1. Ca2SnO4 [P3m1]: ML-G0W0 with spin-orbit coupling predicted E_gap 4.65 eV
2. Zn2AuTe3 [Cc]: ML-r²SCAN+rVV10 predicted E_gap 0.00 eV
3. Bi3ScCr2S12 [C2/c]: ML-r2SCAN conduction-band effective mass 2.8 m0
4. CBi2 [I4_1/a], neutral V_Bi, Bi-rich: ML-r2SCAN formation enthalpy 1.05 eV
5. Rb2NiScO4 [P-1]: ML-r2SCAN bulk modulus B_0 67 GPa
6. La6P2Te3O [C2/m]: ML-r²SCAN+rVV10 modulus of rigidity (G) 38.4 GPa
7. Zn0.25Cd0.75Se/GaAs0.5625Sb0.4375 interface, (001) orientation, at the in-plane lattice constant of Zn0.25Cd0.75Se: ML-HSE06+SOC (remark: this method failed a lab check) CBO (second layer − the first layer) 0.23 eV
8. Pt2Si on a SiGe(110) substrate: ML-r²SCAN with HSE06 band edges (remark: this method failed a lab check) electron injection barrier 0.82 eV